Estimates, from a fitted model

compound | ML-estimated shear modulus [gigapascals]
cesium ytterbium nickel fluoride Cs4Yb9NiF33 25.3
Zn3Sb1.99Te0.01 19.2
Ir0.95Rh0.05 214
As4Cu3Na2O12 24.3
manganese carbide Mn3C2 125
O29Rb10Sb8Si2 34.1
thallium silver fluoride TlAg3F6 10.2
thulium aluminum carbide TmAl3C3 131
strontium osmium phosphide SrOs2P2 61
indium aluminum antimonide In0.3Al0.7Sb 27.5
Sm0.8Sr0.2 [R-3m] 14.1
ZrVGa intermetallic [P63/mmc] 69
Ba0.92Fe3.99Ru0.01Sb12.04 55
HoLa2 intermetallic 17.0
lanthanum arsenide La2As 33.2
As3Ga2Hf10Sn6W5 71
Cd2K6O19P2Se3 23.1
magnesium germanium arsenide 27.4
strontium phosphide Sr0.93P0.07 [P63/mmc] 5.7
Mo2Rh intermetallic 96
Ge2Pd 35.1
potassium beryllium chloride KBeCl3 7.5
magnesium copper oxide Mg2CuO3 92
titanium lanthanum boride Ti0.94La0.06B1.97 239
YFeMo intermetallic 41.3
Cd3DyO18Se6Sm 23.6
LuTi intermetallic 32.9
cobalt germanide Co5Ge2 66
tin sesquioxide 28.5
BOTi2 137
PC 101
ReNbV intermetallic 87